Machine-learning estimates for possibly hypothetical materials (not calculations).

Calculations on Be2Cd3Hg3Se8 in P-43m, no. 215 (temperature: 300 K) with ML-DFT (r2SCAN) yield a phonon thermal conductivity of the isotopically pure crystal of 0.95 W m-1 K-1.